Approximate values: calculated results with some random noise added.

In the approximate r2SCAN (VASP, relaxed) description of substitutional B on Si site 1 (1 Ge and 3 Si neighbors) in layer 4 of the a-Ti0.33(Si,Ge)0.67/Si0.5Ge0.5 interface (sample 4), the impurity segregation energy from the bulk is about -0.3 eV.
Applied to a complex of a C vacancy and P at the C position in 4H-silicon carbide, approximate hybrid DFT (HSE06) gives the binding energy Eb (positive means attraction) for neutral defects as about 1.80 eV.
In this work, the energy for Ga-site substitution in the seventh GaAs atomic plane with respect to the main interfacial site for Ga- or In-site Al at the In0.25Ga0.75As-on-GaAs(001) interface (1.56×10¹⁴ per cm²) at the approximate DFT (r2SCAN) level is about 0.04 eV.
For GaAs/In0.125Al0.625Ga0.25P on GaAs(001), we find the approximate HSE06+SOC conduction-band edge of In0.125Al0.625Ga0.25P above that of GaAs to be -0.3 eV.
Density functional theory with approximate DFT (r2SCAN) puts the 3D migration energy barrier Em for migration of the La interstitial in zinc telluride (ZnTe) (+3 charge state) (remark: The r2SCAN search in the smaller supercell gave a path whose top lies 0.3 eV above this path's highest saddle in that same cell) at 0.43 eV.
When Al- or Ga-site In at the AlN-on-GaN(0001) interface (2.85×10¹⁴ per cm²) is treated with approximate DFT (r2SCAN), the impurity transfer energy from bulk GaN to bulk AlN is about -0.1 eV.
The approximate r2SCAN (VASP, unrelaxed, k points: 4) data give the impurity segregation energy from the bulk for Se_Si at the a-Ti0.50Si0.50/Si contact (sample 13, plane 1, site 2, neighbours: 2 Ti, 3 Si) as about -1.75 eV.
With the approximate DFT (r2SCAN) functional, the upper-bound migration barrier for 2D percolation within the (2 0 -1) plane for migration of the Cl interstitial in β-gallia (C2/m, No. 12, -1 charge state) works out to 1.77 eV.
The short answer is that the approximate hybrid DFT (HSE06) metastable (0/+) defect level above the top of the valence band for a complex of interstitial H and Te at the P position in gallium(III) phosphide (GaP) is about -0.06 eV.
For Fe migration by the interstitial mechanism in Si (Fd-3m, diamond-cubic, charge +1, unpaired electrons: 3) (remark: The lowest form's or the saddle's largest moves, in the smaller cell and then in HSE06, add up to over 0.8 Å, so HSE06's value is less sure), we find the approximate DFT (r2SCAN) 3D migration energy barrier Em to be about 0.5 eV.
The (−/0) defect level above the top of the valence band obtained with approximate PBE0 for a complex of interstitial Li and Zr at the Hf position in monoclinic hafnium dioxide (P21/c, No. 14) (remark: some electrons of Zr_Hf–Li_i(0) may be the host's own; some electrons of Zr_Hf–Li_i(-1) may be the host's own) is about 5.7 eV.
Approximate r2SCAN with HSE06 band edges n-SBH for ScNi in contact with Si(001) (remark: this method failed its lab check): -0.1 eV.
In this work, the monovacancy formation energy for Ge migration by the vacancy mechanism in Au (Fm-3m, fcc, on Au's site, paired with a vacancy of Au) at the approximate DFT (r2SCAN) level is about 0.04 eV.
When a complex of W at the In position and N at the O position in IGZO (InGaZnO4) (P2/m, No. 10, an ordered alloy) is treated with approximate hybrid DFT (HSE06), the binding energy Eb (positive means attraction) for neutral defects is 2.0 eV.
Density functional theory with approximate DFT (r2SCAN) puts the energy at the Ge site in bulk Si0.5Ge0.5 relative to the main interface site for the Si0.5Ge0.5/Si(001) heterojunction with Mg on an interfacial Ge or Si site (1.69×10¹⁴ per cm²) (remark: the alloy is an ordered stand-in) at 0.13 eV.
Checked the approximate hybrid DFT (HSE06) Em along [0 0 1] for migration of the Hf interstitial in α-quartz germanium oxide (P3121, No. 152, +2 charge state) (remark: The program warned of excitonic_instability at the lowest form or on the highest hop, so an electronic state may not be the lowest; At the highest saddle the closed shell isn't the lowest electronic state) and got 3.16 eV.
